None of the values below was calculated or measured; each is a machine-learned estimate of what the named method would yield. Some random noise has been added.

Note on the Rh(001)/orthorhombic perovskite-type CaTiO3(100) interface after the addition of B at a coverage of 0.58 ML (remark: this method failed a lab check: a work of adhesion's change between two substrates): relaxed film-substrate work of separation with surrogate r2SCAN+rVV10 is 2.0 J/m2.
With exchange and correlation described by surrogate r2SCAN+rVV10, the work of separation (relaxed, with the impurity staying on whichever surface gives the lower energy) for VB(111) (CrB structure) covered first with 5.7e14 atoms/cm² of H and then with Co(0001) (remark: this method has passed no lab check, and failed one on pairs that react) is 3.97 J/m².
The surrogate HSE06 functional places the binding energy for N occupying one Si site and Br substituting for Ge on neighbouring sites in SiGe, ordered as zinc blende (the real alloy is random) (remark: all defects neutral) at about 2.5 eV.
System: an interstitial B atom added to the Sn2V cluster in silicon (remark: all defects neutral); functional: surrogate HSE06; stepwise interstitial binding energy: 6.3 eV.
Result for a complex of an interstitial Cr atom and a single N atom replacing Si at nearest-neighbour separation in SiGe, ordered as zinc blende (the real alloy is random), surrogate HSE06 level, pair stabilization energy (energy saved by combining two neutral defects into a neutral complex): 2.40 eV.
In the case of the Al_i defect at the plane of contact between ScSi (CrB type) and Ge(110) (remark: an idealized interface), the segregation energy from surrogate r2SCAN is -3.1 eV.
With exchange and correlation described by surrogate r2SCAN+rVV10, the relaxed interfacial work of separation for Ru(0001) on Ga-ended 211 MAX-type Ti2GaC(0001) with 1.1e15 atoms/cm² of S trapped beneath the film (remark: this method has passed no lab check, and failed one on pairs that react) is 1.4 J/m2.
Turning to Si (Fd-3m) containing an extra Ru atom between lattice sites and the N interstitial as nearest neighbours, the surrogate HSE06 pair binding energy (energy of the isolated neutral defects minus that of the neutral pair) amounts to about 1.9 eV.
Surrogate HSE06 puts the full dissociation energy (cost of separating the cluster into a vacancy and individual dopants, all neutral) for a vacancy whose nearest neighbours include two P and two Si in Ge at 2.2 eV.
With surrogate HSE06, the defect-pair binding energy (all species neutral, positive for attraction) for substitutional Te on the Si site paired with a substitutional F atom at nearest-neighbour distance in Si is about 2.59 eV.
The surrogate HSE06 prediction for the neutral binding energy (referenced to the two isolated neutral defects, positive if pairing is favoured) of a single Mg atom replacing Sc with the Co interstitial as its nearest neighbour in Sc2O3 (Ia-3) is about 4.9 eV.
[surrogate r2SCAN] The relaxed work of separation (cost per unit area of detaching the film, with the impurity on the more favourable face) for the Bi(0001)/tetragonal zirconia-type ZrO2(101) interface after the addition of 8.1e14 F atoms per square centimetre (remark: not checked against measurements) is 0.8 J/m2.
Surrogate r2SCAN predicts the segregation energy (best interface site versus semiconductor bulk, negative values favour pile-up) for interstitial N at the plane of contact between HfRh3 and Si(111) (remark: an idealized interface) to be about -1.5 eV.
If you need the interstitial trapping energy (energy before capture minus energy after, neutral charge states throughout) for the Bi4V complex in silicon with an extra Cr atom between lattice sites attached, surrogate HSE06 gives about 0.5 eV.
Note on an overlayer of W(110) on Fe2P-type Pd2Si(0001) with C at a dose of 1.1e15 cm^-2 at the buried interface (remark: this method has passed no lab check, and failed one on pairs that react): relaxed separation energy per unit area with surrogate r2SCAN+rVV10 is 2.3 J/m2.
At the surrogate HSE06 level, the pair stabilization energy (energy saved by combining two neutral defects into a neutral complex) for the 1NN complex of the F-on-O substitution with an interstitial Li atom in SnO is about 0.2 eV.
Note that the surrogate HSE06 binding energy (separated minus paired, all defects neutral) for the first-neighbour pair formed by substitutional H on the As site and substitutional O on the As site in zinc-blende AlAs is 1.6 eV.
With surrogate r2SCAN+rVV10, the work of separation (relaxed separated slabs minus the joined interface, per unit area, with the impurity on its preferred side) for the interface between Ir(111) and ZrO2(101) (tetragonal zirconia structure) containing 1/4 ML of B (remark: this method failed a lab check: a work of adhesion's change between two substrates) is 2.04 J/m².
